Surrogate-model predictions

| Compound | Symmetry | Case | Method | Result |
|---|---|---|---|---|
| 4H-SiC | - | complex of F substituting for C and Mg at a Si site | ML-HSE06 | equilibrium binding energy at mid-gap 3.4 eV |
| β-Ga2O3 | C2/m | Mg on Ga's site next to interstitial C | ML-HSE06 | fixed-charge binding energy for Mg_Ga(0) + C_i(+2) → Mg_Ga–C_i(+2) 0.75 eV |
| orthorhombic Si2N2O | - | Ge on Si's site next to O on N's site | ML-estimated HSE06 | binding energy associated with Ge_Si(-2) + O_N(-1) → Ge_Si–O_N(-3) 0.14 eV |
| Hf0.5Zr0.5O2 in hafnia's polar orthorhombic form, with Hf and Zr in alternate (001) planes | - | Ta_Hf-W_Hf pair | ML-estimated HSE06 | binding energy when E_F lies at the conduction band's bottom -0.92 eV |
| α-Al2O3 | R-3c | Ga on Al's site next to Se on O's site | ML-HSE06 | binding energy for E_F pinned at mid-gap 0.27 eV |
| SiGe, ordered as zinc blende (the real alloy is random) | - | substitutional Be on the Si site and the Be-on-Ge substitution side by side | ML-predicted HSE06 | binding energy with the Fermi level at mid-gap -1.74 eV |
| monoclinic HfO2 | - | Nb on Hf's site next to interstitial Cr | ML-HSE06 | association energy for Nb_Hf(+1) + Cr_i(+3) → Nb_Hf–Cr_i(+4) -0.53 eV |
| α-quartz SiO2 | P3221 | strontium replacing a silicon atom paired with a copper interstitial | ML-estimated HSE06 | binding energy (positive if they attract) (Fermi level at the conduction band's bottom) -0.21 eV |
| zinc-blende GaAs | - | W atom occupying a Ga site next to a Li atom at an interstitial site | estimated HSE06 | pair binding energy (W_Ga(0) + Li_i(+1) → W_Ga–Li_i(+1)) 0.19 eV |
| wurtzite GaN | - | nearest-neighbor pair of an O atom at an interstitial site and interstitial F | ML-predicted HSE06 | binding energy (positive if they attract) (F_i(0) + O_i(0) → F_i–O_i(0)) 1.31 eV |
| beta-Si3N4 | - | Hf_Si-Mn_i pair | ML-estimated HSE06 | reaction energy gain for Hf_Si(0) + Mn_i(+2) → Hf_Si–Mn_i(+2) 0.42 eV |
| hexagonal La2O3 | P-3m1 | single K interstitial paired with the C-on-La substitution at nearest-neighbour distance | ML-predicted HSE06 | energy released by the reaction C_La(-5) + K_i(0) → C_La–K_i(-5) 1.75 eV |
| ZB InP | - | 1NN complex of Ga on the P sublattice with the As-on-In substitution | ML-predicted HSE06 | pair binding energy at total charge -1 1.37 eV |
| wurtzite ZnO | - | I at a site normally held by O and Sn on the Zn sublattice side by side | ML-HSE06 | binding energy (Fermi level at the conduction band's bottom) -0.36 eV |
| diamond cubic Si | Fd-3m | substitutional As on the Si site immediately neighbouring an extra Mn atom between lattice sites | ML-HSE06 | binding energy associated with As_Si(+1) + Mn_i(0) → As_Si–Mn_i(+1) 0.08 eV |
| In0.5Ga0.5As, with In and Ga in alternate (001) planes (the real alloy is mostly random) | - | 1NN complex of substitutional Ga on the As site with the Sn_In substitutional defect | estimated HSE06 | energy lowering upon pairing, Ga_As(-2) + Sn_In(+1) → Ga_As–Sn_In(-1) 1.03 eV |
| germanium | - | Li in place of one Ge atom paired with a F interstitial | ML-predicted HSE06 | binding energy (positive if they attract) (Li_Ge(-1) + F_i(-1) → Li_Ge–F_i(-2)) 1.03 eV |
| wurtzite BeO | P63mc | nearest-neighbour pair of Te at a site normally held by O and an interstitial Li atom | ML-predicted HSE06 | energy gain upon Te_O(0) + Li_i(-1) → Te_O–Li_i(-1) 1.7 eV |
| rhombohedral perovskite LaAlO3 | - | nearest-neighbor pair of a Zn_Al substitution and Mg replacing an Al atom | surrogate HSE06 | neutral binding energy 0.52 eV |
| wurtzite AlN | - | Hf on Al's site next to W on Al's site | ML-predicted HSE06 | binding energy, neutral complex from neutral partners 1.3 eV |
| monoclinic ZrO2 | P21/c | nearest-neighbor pair of Ti at a Zr site and a Nb_Zr substitution | ML-predicted HSE06 | defect-pair binding energy for Nb_Zr(+1) + Ti_Zr(+1) → Nb_Zr–Ti_Zr(+2) -0.07 eV |